Surrogate-model predictions for possibly hypothetical materials (not first-principles results).

1. TaReMo3Se6S4 (R-3): ML-r²SCAN+rVV10 phonon free energy at 298 K 2 meV per atom
2. RuRh2Sc8 (C2/m, monoclinic): ML-r²SCAN unscreened Drude plasma energy 2.19 eV